# A fitted model's guesses for known or invented materials

- NbO on Si(110): ML-r2SCAN interface energy -0.30 J/m²
- Hg$_x$Cd$_{1-x}$Se (x = 0.25)–InAs heterointerface (substrate: GaSb(001)): ML-HSE06+SOC (remark: this method failed a lab check) valence band offset ΔE$_v$ (positive if lower in the second layer) -0.55 eV
- HgCdSeS in R3m, Ca atom occupying a Hg lattice site, growth conditions most conducive to defect formation: ML-r2SCAN+rVV10 with HSE06 band edges (remark: further charges may be stable) defect formation enthalpy with the Fermi energy at midgap 0.85 eV
- MgTi$_3$FeSb$_2$Se$_4$ in P$\bar{3}$m1: ML-r2SCAN formation energy from the elements -0.89 eV atom⁻¹